Q: What does ML-r2SCAN shifted to the HSE06 gap give for Rb2CO3 (P1)?
A: The theoretical maximum power conversion efficiency of a 0.5 μm thick solar cell from direct absorption is 0.0 %.

Task: estimate the ML-r²SCAN result for MnHg6Al (P4/mmm).
Answer: average interband ε₂ between 800 and 2500 nm 52.4